Machine-learning estimates, not calculations

Formula & Symmetry & Case & Functional & Result \\
\hline
cubic zinc monoselenide & - & (Sc_{Zn} + Hf_{Zn}) complex & ML-predicted HSE06 hybrid DFT & pair binding energy (positive = bound) for Hf_{Zn}^{1+} + Sc_{Zn}^{1+} -> (Hf_{Zn}-Sc_{Zn})^{2+} -0.21 eV \\
monoclinic zirconium(IV) oxide & #14 & (O_{i} + Mg_{Zr}) complex & surrogate HSE06 hybrid DFT & pair binding energy (positive = bound) for Fermi level at the host's own trapped hole's level -0.05 eV \\
zincblende cadmium(II) telluride & #216 & (Sb_{Cd} + Be_{Cd}) complex & surrogate HSE06 hybrid DFT & pair binding energy (positive = bound) for neutral defects 0.12 eV \\
C-type yttrium sesquioxide & - & (La_{Y} + F_{O}) complex & ML-estimated HSE06 hybrid DFT & pair binding energy (positive = bound) for F_{O}^{0} + La_{Y}^{0} -> (F_{O}-La_{Y})^{0} 0.13 eV \\
diamond cubic elemental silicon & #227 & (Ti_{Si} + Se_{Si}) complex & ML-estimated HSE06 hybrid DFT & pair binding energy (positive = bound) for E_F at the VBM 0.58 eV \\
β-Si3N4 & P63/m & As on N's site next to Fe on Si's site & surrogate HSE06 hybrid DFT & pair binding energy (positive = bound) for E_F at midgap 0.51 eV \\
monoclinic hafnium(IV) oxide & #14 & (O_{i} + P_{O}) complex & surrogate HSE06 hybrid DFT & pair binding energy (positive = bound) for P_{O}^{1-} + O_{i}^{0} -> (P_{O}-O_{i})^{1-} 2.18 eV \\
low quartz (silicon(IV) oxide) & - & (Zn_{Si} + C_{O}) complex & surrogate HSE06 hybrid DFT & pair binding energy (positive = bound) for C_{O}^{2+} + Zn_{Si}^{0} -> (C_{O}-Zn_{Si})^{2+} 7.49 eV \\